Compound, Method, Remark, Valence-band offset (first layer minus the second layer) [eV]
AlxGa1−xAs (x = 0.625)/InxAl1−xP (x = 0.1875) heterojunction (substrate: GaAs(110)), ML-HSE06 + SOC, this method failed a lab check, 0.52